compound, space group, system, functional, remark, result
Ba3Si2O7, P42/mnm, "(1 1 0) surface plane, from the bulk band edges", ML-HSE06 hybrid DFT, -, E_vac − E_VBM 5.86 eV
"I4/m Nb21S8 (110) on a Fm-3m Li2S (110) substrate, coincidence cell 2", -, -, ML-r2SCAN+rVV10 with HSE06 band edges, this method failed a lab check, n-type Schottky barrier height 1.15 eV